{"compound": "magnesium molybdenum chromium oxide (MgMoCr2O6)", "space_group": "R3", "method": "ML-r²SCAN+U and HSE06", "piezoelectric voltage constant g33 maximized over crystal orientation [mV m/N]": 19}
{"compound": "Hf2Fe2Bi6Te3O2", "space_group": "Pm", "method": "ML-r²SCAN+rVV10", "interband contribution to ε2 at 0.75 eV": 17.5}
{"compound": "gadolinium beryllium arsenide (Gd2BeAs3)", "space_group": "Fmmm", "method": "ML-r²SCAN", "cohesive energy of the solid [eV per atom]": 4.47}
{"compound": "calcium indium selenide (CaIn4Se7)", "space_group": "Pmn2_1", "method": "ML-r²SCAN+rVV10", "mh* (∥ c) [m0]": 2.95}
{"compound": "BaSc(TiO3)2", "space_group": "P6_3mc", "method": "ML-r²SCAN", "elastic constant C44 [GPa]": 65.0}
{"compound": "barium silver antimonide (Ba6Ag5Sb)", "space_group": "Immm", "method": "ML-r²SCAN", "imaginary permittivity ε″ at 633 nm": 8.3}
{"compound": "cobalt bismuth oxide (Co9Bi5O5)", "space_group": "P4/n", "method": "ML-r²SCAN+rVV10", "cohesive energy of the solid [eV per atom]": 4.19}
{"compound": "calcium zinc oxide (Ca2ZnO3)", "space_group": "Cc", "method": "ML-r²SCAN", "vibrational Helmholtz free energy at 100 K [meV/atom]": 54.0}
{"compound": "Gd2CuAgC", "space_group": "F-43m", "method": "ML-r²SCAN+rVV10", "product of electrical resistivity ρ and carrier mean free path λ [×10⁻¹⁶ Ω m²]": 21.6}
{"compound": "Ta2CrRh9", "space_group": "P4/mmm", "method": "ML-r²SCAN", "spin polarization at the Fermi level [%]": 29}
{"compound": "thallium sodium beryllium chloride (TlNaBeCl4)", "space_group": "P2_1/m", "method": "ML-r²SCAN+rVV10 shifted to the HSE06 gap", "589 nm birefringence": 0.030}
{"compound": "ZrTiNbMoS6", "space_group": "P21/m", "method": "ML-r²SCAN", "imaginary permittivity ε″ at 633 nm": 9.9}